Predictions of a model fitted to DFT for real and hypothetical materials (not calculations).

formula, space group, method, remark, result
crystalline NbC on amorphous ZrO2 with 7 O/nm² between them, -, ML-r²SCAN, a learned potential made the glass, unrelaxed W_sep 3.07 J m-2
interface of β-(AlxIn1−x)2O3 (x = 0.75) with β-(AlxIn1−x)2O3 (x = 0.75) grown on β-Al2O3(010), -, an ML model of a dielectric-dependent hybrid+SOC, this method failed a lab check, valence band offset of the first layer with respect to the second layer 0.02 eV
"a-SiO2/(Nd,Sc)Ox/a-HfO2 (Nd:Sc = 75:25 in the interlayer)", -, ML-r²SCAN, a learned potential made the glass; this method failed a lab check; the HfO2 is largely crystalline, Vth change -0.492 V
PdZr2P(10-1), P21/m, ML-r²SCAN, -, r²SCAN adsorption energy of H -0.66 eV
monolayer ZrNCl/PtTe, -, ML-r2SCAN+rVV10 with HSE06 band edges, this method failed a lab check, n-type barrier height 0.29 eV
AuMg in contact with amorphous HfO2, -, ML-r²SCAN, a learned potential made the glass, unrelaxed W_sep 2.03 J m-2
Ca5Ge3O(100), P4/ncc, ML-r2SCAN+rVV10, -, work function Φ 2.50 eV
Mg8Zn2Ga, I4/m, ML-r²SCAN, -, ωp 6.06 eV
a-Ge9Se91 (at.%), -, ML-r2SCAN with HSE06's shift, a learned potential made the glass; this method failed a lab check, estimated Tauc optical gap 1.57 eV
Cu3CoPu4, Pmm2, ML-r2SCAN+rVV10, -, ΔEf -0.05 eV/atom
Li2ICl, P4/mmm, ML-r2SCAN+rVV10, -, mh 1.11 mₑ
FeRe on amorphous SiO2, -, ML-r²SCAN, a learned potential made the glass, unrelaxed W_sep 1.43 J m-2